Estimates, from a fitted model

For each compound: ML-estimated enthalpy of formation [eV/atom]; ML-estimated bulk modulus [gigapascals]; ML-estimated Debye characteristic temperature [K]
gallium(I) bromide: -0.72, 18.3, 168
PtCu7: -0.07, 161, 321
CoBi: 0.10, 107, 244
Yb₆Al₂₃: -0.30, 72, 353
Nd0.95Tb0.05CoO2.985: -2.6, 177, 474
Ba2ErMn4Sb5: -0.72, 40.6, 213
NiPt2: -0.07, 247, 297
NbAl₁.₉Cu₀.₁: -0.41, 141, 513
Cr₃H: -0.01, 199, 607
C₂O₃ (Cmce): -0.9, 11.2, 251
Nd₂Bi₂B₂O₉: -2.6, 99, 354
AlSb₃: -0.14, 45.6, 223
BeAg2F4: -2.1, 50, 201
K6Zr3AgF19: -3.5, 33.6, 271
MoOF₂: -2.4, 44.5, 322
La₆N₅: -1.5, 99, 301
Rb₄NaHf₂HF₁₄: -3.5, 29.1, 241
KScSiO₄: -3.3, 92, 555
cesium metaphosphate: -2.6, 23.6, 229
Co₂Mo₃S₈: -0.77, 80, 353
Ca₀.₀₄Ce₀.₉₆B₆.₂: -0.54, 174, 685
CeSnO₄: -2.9, 186, 448
In3V: 0.02, 75, 256
Ti₃Ru: -0.37, 149, 394